Machine-learning estimates, not calculations

β-Ga2O3 in C2/m, complex of N occupying one O site and O at an interstitial site at nearest-neighbour separation
functional: ML-estimated HSE06
remark: shallow levels aren't counted
+1/0 ionization level above the VBM: 2.22 eV

HfZrO4 in Pc, 1NN complex of the Na-on-Hf substitution with Be occupying one Hf site, an ordered alloy
functional: surrogate HSE06
remark: shallow levels aren't counted
-3/-5 thermodynamic level (from VBM): 2.27 eV

diamond cubic Si, complex of Cl on the Si sublattice and one Cu atom in an interstitial position at nearest-neighbour separation
functional: ML-HSE06
remark: shallow levels aren't counted
ε(+2/+1) above the valence band maximum: 0.47 eV

wurtzite GaN, Cu_i-Fe_i pair
functional: surrogate HSE06
remark: shallow levels aren't counted
+1/0 ionization level above the VBM: 2.85 eV